These calculated values have been blurred a little, so none is exact

ferroelectric orthorhombic HfO2, hafnium-site silicon adjacent to oxygen-site nitrogen (Si_Hf–N_O)
functional: approximate HSE
remark: N_O–Si_Hf(+5) has rearranged away from the named sites; N_O–Si_Hf(+5) may not be converged; the host may rearrange around N_O(+5); N_O(+5) may not be converged
binding energy (positive if they attract) (N_O(+5) + Si_Hf(0) → N_O–Si_Hf(+5)): 3.37 eV